ML-r2SCAN+rVV10 with HSE06 band edges gives Nb₂Se(100) on YCuO₂(112̄0) (remark: this method failed a lab check) an electron barrier of 1.7 eV.
ML-r²SCAN predicts that YRh5 on Si(001) has an interface energy of -3.1 J/m².
ML-r²SCAN predicts that the (101) surface of Sm6N3S4Br in Pnma (from the bulk band edges) (remark: 4f levels left out) has an ionization potential of 5.2 eV.
ML-r2SCAN+rVV10 predicts that Cs₃TlRe₃Br₃Cl₁₂ in Ama2, no. 40 has a mean electron mass of 23 electron masses.
ML-r2SCAN+rVV10 gives BaIn₂As₂ (barium indium arsenide) in R3̄m, no. 166 a predicted band gap of 0.1 eV.
ML-r²SCAN predicts that TiNb3C2N2 in R-3m has a predicted band gap of 0.0 eV.
ML-r2SCAN+U+rVV10 predicts that Na₃TiP₃O₉N in P3, no. 143 has a mean electron mass of 23 electron masses.
ML-r²SCAN gives SrRhPdSnSb in P4/nmm, no. 129 a predicted band gap of 0.0 eV.